Approximate values from a learned model for real and hypothetical materials (not first-principles results):

When Ge5Bi4Pt2Au5 (Pbam, #55) is calculated with ML-r2SCAN meta-GGA, the calculated density is 12.2 g/cm³. We ran ML-r2SCAN meta-GGA on Ca2GaGe (Ibam) and found that its ratio of absorption cross-section to particle volume for a small sphere suspended in water at wavelengths of 400 to 700 nm is 13.9 μm²/μm³.